{"formula": "Zn4SnGe3Te8", "sg": "P63cm", "xc": "ML-r2SCAN+rVV10", "predicted E_gap [eV]": 0.67}
{"formula": "InP–ZnMgTe (Zn content 25%) heterointerface, strained to ZnTe (001)", "xc": "ML-HSE06 + SOC", "remark": "this method failed a lab check", "CBO (Zn0.25Mg0.75Te relative to InP) [eV]": 1.33}
{"formula": "amorphous In68W20Ga12 oxide", "xc": "ML-r2SCAN", "remark": "a learned potential made the glass", "static relative permittivity": 15.9}
{"formula": "PdCdLa2O6", "sg": "P2_1/c", "xc": "ML-r2SCAN", "modulus of rigidity [GPa]": 51}